BaIn2P4O14 (P-1, triclinic), vacancy on the O sublattice by ML-r2SCAN with HSE06 band edges (remark: further charges may be stable) -> (+/0) thermodynamic transition level below the conduction band edge 3.54 eV